Properties predicted by machine learning for known or invented materials (not calculations)

* CdFe2F8 in #8, at 300 kelvin: ML-r2SCAN c-axis lattice thermal conductivity 1.57 W/(m K)
* Cr4RuMg3 in #139: ML-r2SCAN Debye temperature 472 K